BaLaCdGa2Se5 [Pnma, orthorhombic], (210) slab; an ML model of the study of adsorption in HSE06+D4 (starting from r²SCAN+rVV10's structures); energy change on oxygen adsorption using the HSE06 hybrid functional with Grimme's D4 dispersion -0.15 eV
Mg2PdIn [P4/mmm, tetragonal], (100) slab; ML-RPBE; RPBE-calculated nitrogen adsorption energy ΔE_N* 0.31 eV
Y4Zn5Ge6 [Cmc21], (111) surface; ML-r²SCAN; meta-GGA (r2SCAN) adsorption energy for *Cl -2.27 eV
Nb2Mo2O11 [P21212, orthorhombic], (001) slab; an ML model of the study of adsorption in HSE06+D4 (starting from r²SCAN's structures); CO adsorption energy (HSE06+D4) -0.58 eV